Q: What does ML-r2SCAN+rVV10 with HSE06 band edges give for the WSe2 (0001)/CuGaSe2 (110) heterojunction?
A: The valence band offset ΔEv (positive if lower in CuGaSe2) is 0.5 eV.

Q: What does ML-r2SCAN with hybrid band edges give for an a-Ba0.9B0.1O1.05/GaN stack (remark: a learned potential made the glass; this method failed a lab check)?
A: The conduction band offset ΔEc (positive if lower in GaN) is 0.9 eV.

Task: estimate the ML-r2SCAN meta-GGA result for amorphous Zn69Ag25Hf6 oxide (remark: a learned potential made the glass).
Answer: DC dielectric constant 14

Task: estimate the ML-DD-r2SCANH with spin-orbit coupling result for Cs2ZrSnTe4 [Pbcm].
Answer: predicted bandgap energy 1.2 eV